Q: What does ML-r²SCAN+rVV10 give for CsAuS (space group Pmma, orthorhombic)?
A: The average phonon frequency ⟨ω⟩ is 123 cm^-1.